crystal; symmetry; method; K0 [GPa]
WMo4ReC6; P-62m; ML-DFT-r2SCAN; 367
Sr3MgAs6O18I2; R3; ML-r²SCAN+rVV10; 59
Li5Ge2B12; P-1; ML-DFT-r2SCAN; 83
CH3CoRb3O7P2; P21/m; ML-r²SCAN+rVV10; 32.7